Compound, Theory, Energy per unit interface area [J/m2]
Y₃Si₅ deposited on c-BN (001), ML-r2SCAN, 3.04
Zr5Si3 on H-terminated diamond(110), ML-r2SCAN, 1.02
ErAu on InGaAs2(001), ML-r2SCAN, -0.42
TaSi₂ deposited on Cd₂SeTe (110), ML-r2SCAN, 1.61
LaNi3 on InAlP2(001), ML-r2SCAN, -1.35
TiNi2Ga on Ge(110), ML-r2SCAN, 0.66
HfSi deposited on AlAs (110), ML-r2SCAN, 1.16
YAu deposited on AlGaSb₂ (001), ML-r2SCAN, -0.12
LaPd₃ deposited on InGaP₂ (001), ML-r2SCAN, -0.17
GdSi deposited on 4H-SiC (0001), ML-r2SCAN, 1.94
Cr₃Si deposited on CdTe (001), ML-r2SCAN, 2.03
ZrOs deposited on 3C-SiC (110), ML-r2SCAN, 1.90